Properties predicted by machine learning for real and hypothetical materials (not calculations).

## rhombohedral As2Ca6In2Se5 in R3m
ML-DD-r2SCANH with spin-orbit coupling results
estimated E_g: 1.30 eV

## rhombohedral Al2Cu3MgO8 in R-3m, neutral magnesium-site vacancy, Mg-rich
ML-r2SCAN+U results
formation energy: 8.02 eV

## KNa4PI2 in R-3m
ML-r2SCANh results
ε_s: 9.5

## tetragonal CuFe4Rh5 in P4/mmm, (112) surface plane
ML-r²SCAN results
electron work function: 4.61 eV

## TiAl3 on N-terminated diamond(100)
ML-r2SCAN with HSE06 band edges results
remark: this method failed a lab check
Schottky barrier to the conduction band: 3.18 eV

## rhombohedral P8Pt2Ti9 in R-3m, (11-20) surface plane
ML-r²SCAN results
adsorption energy E_ads of F at the r2SCAN level: -2.33 eV

## melt-quenched amorphous InNbTeSe (atomic ratio In:Nb:Te:Se = 19:10:20:51)
ML-r2SCAN+rVV10 results
remark: a learned potential made the glass
formation energy: -0.43 eV/atom

## I4/mmm SrGa4(101) on P-3m1 Er2O2Se(01-11)
ML-r2SCAN+rVV10 with HSE06 band edges results
remark: this method failed a lab check; 4f levels left out
Schottky barrier to the conduction band: 1.00 eV